# Estimates from a network trained on simulations for materials that may not exist

Calculations on largely disordered LaMg on an a-ZrO2 substrate, with 7 O/nm² at the interface with ML-r2SCAN (remark: a learned potential made the glass) yield an unrelaxed W_sep of 3.82 J/m2.
With ML-r2SCAN, we obtain for Zr3Be on an a-ZrO2 substrate (remark: a learned potential made the glass) an unrelaxed W_sep of 4.14 J/m2.
With ML-r2SCAN, we obtain for crystalline HfMoC2 on an a-HfO2 substrate (remark: a learned potential made the glass) an unrelaxed W_sep of 1.99 J/m2.
Calculations on crystalline NbC on an a-ZrO2 substrate with ML-r2SCAN (remark: a learned potential made the glass) yield an unrelaxed W_sep of 1.79 J/m2.
With ML-r2SCAN, we obtain for Zr3Tc on an a-ZrO2 substrate (remark: a learned potential made the glass) an unrelaxed W_sep of 3.91 J/m2.
Calculations on crystalline Ti3AlC4 on an a-HfSiO4 substrate, with 4.5 O/nm² at the interface with ML-r2SCAN (remark: a learned potential made the glass) yield an unrelaxed W_sep of 2.34 J/m2.
Calculations on Os3Ir on amorphous HfSiO4 with ML-r2SCAN (remark: a learned potential made the glass) yield an unrelaxed W_sep of 1.09 J/m2.
With ML-r2SCAN, we obtain for Co3Ir on an a-Al2O3 substrate, with 7 O/nm² at the interface (remark: a learned potential made the glass) an unrelaxed W_sep of 1.90 J/m2.
With ML-r2SCAN, we obtain for ScY on amorphous SiO2 (remark: a learned potential made the glass) an unrelaxed W_sep of 3.86 J/m2.
With ML-r2SCAN, we obtain for OsRu on amorphous HfO2 (remark: a learned potential made the glass) an unrelaxed W_sep of 2.16 J/m2.
With ML-r2SCAN, we obtain for Cd3Si on amorphous ZrO2 with 4.5 O/nm² between them (remark: a learned potential made the glass) an unrelaxed W_sep of 2.97 J/m2.
Calculations on Cu3Mg on an a-Al2O3 substrate with ML-r2SCAN (remark: a learned potential made the glass) yield an unrelaxed W_sep of 1.60 J/m2.